{"compound": "Al2Te3IF2", "space_group": "#147", "method": "ML-r²SCAN", "Young's modulus [GPa]": 28}
{"compound": "HgScFe2Se6", "space_group": "#146", "method": "ML-r²SCAN", "Young's modulus [GPa]": 46}